Compound & Symmetry & Theory & Modulus of elasticity in shear [GPa] \\
\hline
rhombohedral intermetallic CoGaAl & No. 160 & ML-r²SCAN & 73 \\
orthorhombic La$_3$CuO$_2$S$_3$ & No. 62 & ML-r²SCAN & 45 \\
tetragonal barium iridium phosphide (BaIr$_2$P$_2$) & No. 139 & ML-r²SCAN & 57 \\
orthorhombic titanium sulfide (Ti$_7$S) & No. 63 & ML-r2SCAN+rVV10 & 52 \\